Estimates for ideal, clean interfaces

{"formula": "MoP (101̄1) (P6̄m2)/Ir₃Si (001) (I4/mcm) junction", "xc": "ML-r2SCAN+rVV10", "work of separation [J/m²]": 4.56}
{"formula": "Mo₂GaC (0001) (P6₃/mmc)/ZnS (100) (F4̄3m) junction", "xc": "ML-r2SCAN+rVV10", "remark": "this method failed a lab check: work of separation", "work of separation [J/m²]": 2.8}
{"formula": "Ti (0001) (P6₃/mmc)/Zr (0001) (P6₃/mmc) junction", "xc": "ML-r2SCAN+rVV10", "work of separation [J/m²]": 4.01}
{"formula": "NdB₆ (111) (Pm3̄m)/Ti₅Te₄ (100) (I4/m) junction", "xc": "ML-r2SCAN+rVV10", "work of separation [J/m²]": 0.54}
{"formula": "Ti₃O (101̄0) (P3̄1c)/LaPb₃ (100) (Pm3̄m) junction", "xc": "ML-r2SCAN+rVV10", "work of separation [J/m²]": 2.51}
{"formula": "PdHg (101) (P4/mmm)/LaAsTe (001) (Pnma) junction", "xc": "ML-r2SCAN+rVV10", "remark": "this method failed a lab check: work of separation", "work of separation [J/m²]": 1.16}
{"formula": "Nb₂B₃ (010) (Cmcm)/InBr (010) (Cmcm) junction", "xc": "ML-r2SCAN+rVV10", "remark": "this method failed a lab check: work of separation", "work of separation [J/m²]": 1.35}
{"formula": "Fd-3m HfMo2(100) on Fd-3m YRh2(100)", "xc": "ML-r2SCAN+rVV10", "work of separation [J/m²]": 5.75}